{"formula": "F5MnY", "sg": "P2_12_12_1, No. 19", "xc": "ML-r²SCAN", "average lattice thermal conductivity κL at room temperature without isotope scattering (Boltzmann transport equation, r2SCAN) [W/(m K)]": 1.69}
{"formula": "a-Hf0.9Nb0.1O2.05 on GaN", "xc": "ML-r2SCAN with hybrid band edges", "remark": "a learned potential made the glass; this method failed a lab check", "conduction band discontinuity (Hf0.9Nb0.1O2.05 minus GaN) [eV]": 1.50}
{"formula": "Bi3Mn9Nb2Ru12Zr", "sg": "P-6m2, No. 187", "xc": "ML-r2SCAN+rVV10", "bulk elastic modulus [GPa]": 174}
{"formula": "Ba3As2O8(01-12) (R-3m) on a SrSnO3(010) (Pnma) substrate", "xc": "ML-r2SCAN+rVV10 with HSE06 band edges", "band offset VBM(Ba3As2O8) − VBM(SrSnO3) [eV]": -0.56}
{"formula": "BaAl2O4(0001) (P6_322) with a ZnPdF6(01-12) (R-3) overlayer", "xc": "ML-r2SCAN+rVV10", "remark": "this method failed a lab check", "interface separation energy [J m-2]": 1.33}
{"formula": "β-In0.5Ga1.5O3/β-Al0.5In0.5GaO3 on β-Al0.75In1.25O3(010)", "xc": "an ML model of a dielectric-dependent hybrid+SOC", "remark": "this method failed a lab check", "band offset VBM(β-In0.5Ga1.5O3) − VBM(β-Al0.5In0.5GaO3) [eV]": -0.17}
{"formula": "RbB2AuSeS3", "sg": "C2", "xc": "ML-r²SCAN", "hole effective mass mp* [m₀]": 1.03}
{"formula": "a-S-Te-Ga-Sb-Ge (26 at.% Te, 13 at.% Ga, 11 at.% Sb and 8 at.% Ge, balance S)", "xc": "ML-HSE", "remark": "a learned potential made the glass", "estimated band gap excluding tail states [eV]": 1.78}
{"formula": "AgBr2O4Sb3", "sg": "Cmc2_1, No. 36", "xc": "ML-r²SCAN", "estimated bandgap energy [eV]": 2.27}
{"formula": "antimony (Sb)", "sg": "R-3m, No. 166", "case": "Ca at infinite dilution", "xc": "ML-r2SCAN+rVV10", "solution energy referenced to the solute's elemental chemical potential [eV]": -1.09}
{"formula": "LaSbTe3", "sg": "P2/m, No. 10", "case": "interstitial tellurium diffusion, path: the easiest", "xc": "ML-r2SCAN+rVV10 on a learned potential's paths", "diffusion barrier [eV]": 0.28}
{"formula": "(Nb,Nd)Ox-inserted amorphous SiO2/HfO2 (inserted cations: 75% Nb, 25% Nd)", "xc": "ML-r²SCAN", "remark": "a learned potential made the glass; this method failed a lab check; the HfO2 is largely crystalline", "threshold voltage shift [V]": -0.239}
{"formula": "LaNO6Ti", "sg": "Pcca, No. 54", "xc": "ML-r2SCAN+rVV10", "bulk elastic modulus [GPa]": 108}
{"formula": "F2O3WZn", "sg": "Cmcm, No. 63", "xc": "ML-r2SCAN+U", "estimated bandgap energy [eV]": 4.02}
{"formula": "Ho4STe7Tl4", "sg": "R-3m, No. 166", "case": "holmium-site vacancy, defect formation energy minimized over growth conditions", "xc": "ML-r2SCAN+rVV10 with HSE06 band edges", "remark": "further charges may be stable", "defect formation energy at mid-gap [eV]": -0.38}
{"formula": "KNbO3/K0.5Na0.5Ta0.5Nb0.5O3 heterojunction (substrate: LaScO3(001))", "xc": "an ML model of a dielectric-dependent hybrid+SOC", "remark": "this method failed a lab check", "band offset VBM(KNbO3) − VBM(K0.5Na0.5Ta0.5Nb0.5O3) [eV]": 0.10}
{"formula": "GeHfNi2Se6", "sg": "Pm, No. 6", "xc": "ML-r2SCAN+rVV10", "ΔHf [eV atom⁻¹]": -0.66}
{"formula": "a-Se-Sb-Ga-As (16 at.% Sb, 15 at.% Ga and 7 at.% As, balance Se)", "xc": "an ML model of a learned potential", "mass per unit volume [g/cm³]": 4.86}
{"formula": "amorphous tellurium lead oxide (Pb/(Te+Pb) = 0.4)", "xc": "ML-r2SCAN+rVV10", "remark": "a learned potential made the glass", "ΔE_form [eV atom⁻¹]": -1.17}
{"formula": "Hf2Ni/c-BN(001) interface", "xc": "ML-r²SCAN", "energy per unit interface area [J m-2]": 2.48}
{"formula": "Cd12S10SeTe", "sg": "Pmm2, No. 25", "xc": "ML-HSE", "estimated bandgap energy [eV]": 1.63}
{"formula": "Zr12Mn4CuRh3C2", "sg": "C2/m", "xc": "ML-r²SCAN", "ΔHf [eV atom⁻¹]": -0.44}
{"formula": "LiPt2Zn", "sg": "I4/mmm", "case": "(101) surface", "xc": "ML-r2SCAN+rVV10", "workfunction [eV]": 4.01}
{"formula": "NiPSr", "sg": "Pnma, No. 62", "xc": "ML-r2SCAN, quasi-harmonic to first order", "r2SCAN-calculated average linear thermal expansivity at room temperature [ppm/°C]": 15.0}
{"formula": "IrPtSi", "sg": "F-43m, No. 216", "xc": "ML-r²SCAN", "bulk elastic modulus [GPa]": 261}
{"formula": "F12NiP2(011) surface", "sg": "P-1, No. 2", "case": "from the bulk band edges", "xc": "ML-HSE", "ionization potential (IP) [eV]": 11.69}
{"formula": "RbWO3F", "sg": "P21/m", "xc": "ML-r²SCAN", "bulk elastic modulus [GPa]": 35.0}
{"formula": "NaSbP2", "sg": "Pna21", "xc": "ML-r2SCAN+rVV10", "bulk elastic modulus [GPa]": 27.2}
{"formula": "In2Al", "sg": "Pnma", "case": "In and Al on each other's sites, charge: 0", "xc": "ML-r²SCAN", "swap energy ΔE_swap for two nearby atoms [eV]": 0.18}
{"formula": "Rh(001) on LaAlO3(10−14) (rhombohedral perovskite structure)", "xc": "ML-r2SCAN+rVV10 with HSE06 band edges", "φBn [eV]": 2.05}
{"formula": "amorphous Ge32Se49S19", "xc": "ML-r2SCAN+rVV10", "remark": "a learned potential made the glass", "ΔE_form [eV atom⁻¹]": -0.21}
{"formula": "Al2InP3(11-1) surface", "sg": "Cc, No. 9", "xc": "ML-r2SCAN+rVV10", "ionization potential (IP) [eV]": 5.81}